Calculated results with some random noise added

approximate HSE06 run on cubic BN, nearest-neighbor pair of a missing N atom and a vacancy on the B site (remark: v_N can rearrange into a lower defect) finished: binding energy (positive if they attract) (between neutral defects) = 5.25 eV
approximate HSE06 run on bulk 2H-WSe2, rhenium substituting for tungsten paired with a vacant tungsten site (remark: the donor level of Re_W is probably too deep) finished: binding energy for all-neutral constituents = 1.23 eV
approximate HSE06 run on monoclinic HfO2, nearest-neighbour configuration of C substituting for O and the Sr-on-Hf substitution finished: binding energy of the complex formed via C_O(-2) + Sr_Hf(-2) → C_O–Sr_Hf(-4) = -1.63 eV
approximate HSE06 run on β-Ga2O3, one Ti atom in place of a host Ga atom with one O atom in an interstitial position as its nearest neighbour finished: reaction energy gain for Ti_Ga(+1) + O_i(-2) → Ti_Ga–O_i(-1) = 2.01 eV
approximate HSE06 run on 4H-SiC (P63mc), extra, interstitial N atom beside Si in place of one C atom (remark: Si_C–N_i(+3) can rearrange into a lower defect; Si_C–N_i can rearrange into a lower defect; N_i can rearrange into a lower defect) finished: reaction energy gain for Si_C(+1) + N_i(+2) → Si_C–N_i(+3) = 3.38 eV
approximate HSE06 run on α-quartz SiO2 (P3221), nearest-neighbour configuration of Ga occupying one Si site and the C-on-O substitution (remark: C_O–Ga_Si(+1) has rearranged away from the named sites; C_O–Ga_Si can rearrange into a lower defect) finished: energy lowering upon pairing, C_O(+2) + Ga_Si(-1) → C_O–Ga_Si(+1) = 4.41 eV
approximate HSE06 run on fluorite CaF2, Y in place of one Ca atom paired with a F_i interstitial finished: binding energy (attraction positive) for Y_Ca(+1) + F_i(-1) → Y_Ca–F_i(0) = 0.39 eV
approximate HSE06 run on zincite (ZnO), nearest-neighbour configuration of N substituting for O and an interstitial Li atom finished: pair binding energy (N_O(-1) + Li_i(+1) → N_O–Li_i(0)) = 0.71 eV
approximate HSE06 run on α-Al2O3 (R-3c), F_O-Ga_Al complex finished: binding energy (positive if they attract) (Fermi level at mid-gap) = 0.24 eV
approximate HSE06 run on wurtzite AlN, Mg_Al-Zr_Al pair finished: binding energy with pair and constituents neutral = 4.68 eV
approximate HSE06 run on β-Si3N4, Ge_Si-V_N pair finished: binding energy of the pair in charge state +3 = 0.01 eV
approximate HSE06 run on Hf0.5Zr0.5O2 in hafnia's polar orthorhombic form, with Hf and Zr in alternate (001) planes, Al_Zr substitutional defect paired with the W-on-Hf substitution at nearest-neighbour distance finished: binding energy (positive if they attract) (Al_Zr(-1) + W_Hf(-2) → Al_Zr–W_Hf(-3)) = 0.24 eV
approximate HSE06 run on diamond cubic Si (Fd-3m), Sn on Si's site next to interstitial N finished: neutral-state association energy = 0.12 eV
approximate HSE06 run on crystalline InGaZnO4, with Ga and Zn ordered in rows, first-neighbour pair formed by the Li-on-Zn substitution and substitutional Mg on the Zn site finished: pair binding energy at total charge 0 = 0.19 eV
approximate HSE06 run on zinc-blende AlAs (F-43m), complex of Te at a site normally held by As and the As vacancy at nearest-neighbour separation (remark: the host may rearrange around Te_As–v_As(-1); Te_As–v_As can rearrange into a lower defect) finished: binding energy (positive if they attract) (Te_As(+1) + v_As(-1) + e⁻ → Te_As–v_As(-1)) = 1.26 eV
approximate HSE06 run on monoclinic ZrO2 (P21/c), Y at a site normally held by Zr immediately neighbouring an empty O lattice site finished: binding energy when E_F lies at mid-gap = 0.18 eV